Note: every value here is a machine-learned estimate of the named method's result; none was calculated or measured. Some random noise has been added.

Within the estimated HSE06 approximation, the binding energy (drop in energy from two distant neutral defects to one neutral pair) for the nearest-neighbour pair of Be occupying one Si site and interstitial Au in SiGe, ordered as zinc blende (the real alloy is random) takes the value 1.41 eV.
At the estimated r2SCAN+rVV10 level, the relaxed separation energy per unit area for the AgMg(110)/Mg-ended MgB2(0001) (aluminium diboride structure) stack with 7.8 atoms/nm² of S between the layers (remark: this method has passed no lab check, and failed one on pairs that react) is 2.0 J/m2.
Within the estimated r2SCAN approximation, the bulk-to-interface transfer energy (dopant energy at the best interface site minus that in the semiconductor) for an interface between Hf5Ge3 and Si(001) containing an extra Cu atom between lattice sites (remark: an idealized interface) takes the value -1.79 eV.
The estimated r2SCAN prediction for the interface segregation energy of a single Ta interstitial at the junction of Ni3Ge and Si(110) (remark: an idealized interface) is -2.70 eV.
Here the binding energy (energy released when two neutral defects form a neutral pair) for the 1NN complex of one Ru atom in place of a host Si atom with an extra Nb atom between lattice sites in silicon is given by estimated HSE06 as 2.2 eV.
Q: What is the estimated HSE06 incremental interstitial binding energy for the defect in germanium made by adding an interstitial Cu atom to a complex of one vacancy and three N on adjoining lattice sites (remark: all defects neutral)? A: 2.15 eV.
